At the ML-r2SCAN level, La8GaCo7Ge8O40 in #164 shows an e⁻ polaron eff. mass of 5.5 m₀.
At the ML-r2SCAN level, Ga4CO4 in Cmc21 shows an e⁻ polaron eff. mass of 0.334 m₀.